Estimated by a model fitted to DFT

## wurtzite AlN, Al atom occupying a N site paired with a Ta atom occupying an Al site
ML-estimated HSE06 results
binding energy (positive if they attract) (Al_N(-1) + Ta_Al(+1) → Al_N–Ta_Al(0)): 3.07 eV

## wurtzite GaN, complex of the Sn_Ga substitutional defect and the Li_Ga substitutional defect at nearest-neighbour separation
ML-HSE06 results
binding energy (positive if they attract) (Li_Ga(-1) + Sn_Ga(+1) → Li_Ga–Sn_Ga(0)): 0.63 eV